crystal  method  remark  gate threshold voltage shift [V]
amorphous SiO₂/HfO₂ interface modified by an oxide layer of 50 at.% Sc and 50 at.% Tc on a cation basis  ML-r²SCAN  a learned potential made the glass; this method failed a lab check; the HfO2 is largely crystalline  -0.217
a-SiO₂/(Pb,Nb)Ox/a-HfO₂ (interlayer with Pb:Nb = 50:50 and 3.6×10¹⁴ cations cm⁻²)  ML-r²SCAN  a learned potential made the glass; this method failed a lab check; the HfO2 is largely crystalline  -0.499
amorphous SiO₂/HfO₂ interface modified by an oxide layer of 75 at.% Ce and 25 at.% Tm on a cation basis  ML-r²SCAN  a learned potential made the glass; this method failed a lab check; the HfO2 is largely crystalline  -0.428
amorphous SiO2/HfO2 with an oxide layer of 75% Th and 25% Ti  ML-r²SCAN  a learned potential made the glass; this method failed a lab check; the HfO2 is largely crystalline  -0.299
amorphous SiO₂/HfO₂ gate stack with 10.9×10¹⁴ cations/cm² in its TbO_x dipole layer  ML-r²SCAN  a learned potential made the glass; this method failed a lab check; the HfO2 is largely crystalline  -0.410
amorphous SiO₂/HfO₂ interface modified by an oxide layer of 50 at.% Nd and 50 at.% Sr on a cation basis  ML-r²SCAN  a learned potential made the glass; this method failed a lab check; the HfO2 is largely crystalline  -0.931
amorphous SiO2/HfO2 with an oxide layer of 75% Mo and 25% Ta  ML-r²SCAN  a learned potential made the glass; this method failed a lab check; the HfO2 is largely crystalline  -0.265
amorphous SiO₂/HfO₂ interface modified by an oxide layer of 50 at.% Po and 50 at.% Lu on a cation basis  ML-r²SCAN  a learned potential made the glass; this method failed a lab check; the HfO2 is largely crystalline  -0.707
amorphous SiO2/HfO2 with an oxide layer of 75% Te and 25% Tl  ML-r²SCAN  a learned potential made the glass; this method failed a lab check; the HfO2 is largely crystalline  -0.972
amorphous SiO₂/HfO₂ gate stack with 3.6×10¹⁴ cations/cm² in its BO_x dipole layer  ML-r²SCAN  a learned potential made the glass; this method failed a lab check; the HfO2 is largely crystalline  -0.140
SiO₂/HfO₂ (amorphous, dipole layer: Pb oxide)  ML-r²SCAN  a learned potential made the glass; this method failed a lab check; the HfO2 is largely crystalline  -0.914
amorphous SiO₂/HfO₂ interface modified by an oxide layer of 75 at.% Pm and 25 at.% Te on a cation basis  ML-r²SCAN  a learned potential made the glass; this method failed a lab check; the HfO2 is largely crystalline  -0.529
amorphous SiO2/HfO2 with an oxide layer of 75% Ac and 25% Eu  ML-r²SCAN  a learned potential made the glass; this method failed a lab check; the HfO2 is largely crystalline  -0.587
amorphous SiO2/HfO2 with an oxide layer of 75% Mo and 25% K  ML-r²SCAN  a learned potential made the glass; this method failed a lab check; the HfO2 is largely crystalline  -0.899
amorphous SiO₂/HfO₂ interface modified by an oxide layer of 75 at.% Lu and 25 at.% Ga on a cation basis  ML-r²SCAN  a learned potential made the glass; this method failed a lab check; the HfO2 is largely crystalline  -0.171
amorphous SiO2/HfO2 with an oxide layer of 75% Pa and 25% Ge  ML-r²SCAN  a learned potential made the glass; this method failed a lab check; the HfO2 is largely crystalline  -0.207
amorphous SiO₂/HfO₂ interface modified by an oxide layer of 75 at.% Be and 25 at.% Lu on a cation basis  ML-r²SCAN  a learned potential made the glass; this method failed a lab check; the HfO2 is largely crystalline  -0.034
amorphous SiO2/HfO2 with an oxide layer of 75% Sr and 25% La  ML-r²SCAN  a learned potential made the glass; this method failed a lab check; the HfO2 is largely crystalline  -1.059
amorphous SiO₂/HfO₂ interface modified by an oxide layer of 75 at.% Tl and 25 at.% Po on a cation basis  ML-r²SCAN  a learned potential made the glass; this method failed a lab check; the HfO2 is largely crystalline  -1.128
amorphous SiO₂/HfO₂ interface modified by an oxide layer of 75 at.% Rh and 25 at.% V on a cation basis  ML-r²SCAN  a learned potential made the glass; this method failed a lab check; the HfO2 is largely crystalline  -0.288
amorphous SiO₂/HfO₂ interface modified by an oxide layer of 75 at.% Ge and 25 at.% Li on a cation basis  ML-r²SCAN  a learned potential made the glass; this method failed a lab check; the HfO2 is largely crystalline  -0.387
amorphous SiO₂/HfO₂ interface modified by an oxide layer of 75 at.% Mo and 25 at.% Pa on a cation basis  ML-r²SCAN  a learned potential made the glass; this method failed a lab check; the HfO2 is largely crystalline  -0.256
amorphous SiO₂/HfO₂ interface modified by an oxide layer of 75 at.% Mo and 25 at.% B on a cation basis  ML-r²SCAN  a learned potential made the glass; this method failed a lab check; the HfO2 is largely crystalline  -0.229
amorphous SiO₂/HfO₂ interface modified by an oxide layer of 75 at.% P and 25 at.% Be on a cation basis  ML-r²SCAN  a learned potential made the glass; this method failed a lab check; the HfO2 is largely crystalline  -0.312
amorphous SiO₂/HfO₂ interface modified by an oxide layer of 75 at.% Po and 25 at.% Sc on a cation basis  ML-r²SCAN  a learned potential made the glass; this method failed a lab check; the HfO2 is largely crystalline  -0.777
amorphous SiO₂/HfO₂ interface modified by an oxide layer of 75 at.% Sm and 25 at.% Ce on a cation basis  ML-r²SCAN  a learned potential made the glass; this method failed a lab check; the HfO2 is largely crystalline  -0.492
amorphous SiO₂/HfO₂ interface modified by an oxide layer of 75 at.% Lu and 25 at.% Tm on a cation basis  ML-r²SCAN  a learned potential made the glass; this method failed a lab check; the HfO2 is largely crystalline  -0.234
amorphous SiO₂/HfO₂ interface modified by an oxide layer of 75 at.% Be and 25 at.% Nb on a cation basis  ML-r²SCAN  a learned potential made the glass; this method failed a lab check; the HfO2 is largely crystalline  0.086
amorphous SiO₂/HfO₂ interface modified by an oxide layer of 75 at.% Ta and 25 at.% Ce on a cation basis  ML-r²SCAN  a learned potential made the glass; this method failed a lab check; the HfO2 is largely crystalline  -0.384
amorphous SiO2/HfO2 with an oxide layer of 75% Ga and 25% Pm  ML-r²SCAN  a learned potential made the glass; this method failed a lab check; the HfO2 is largely crystalline  -0.101
amorphous SiO₂/HfO₂ interface modified by an oxide layer of 50 at.% Sn and 50 at.% Zr on a cation basis  ML-r²SCAN  a learned potential made the glass; this method failed a lab check; the HfO2 is largely crystalline  -0.101
amorphous SiO₂/HfO₂ interface modified by an oxide layer of 75 at.% Li and 25 at.% Mo on a cation basis  ML-r²SCAN  a learned potential made the glass; this method failed a lab check; the HfO2 is largely crystalline  -0.866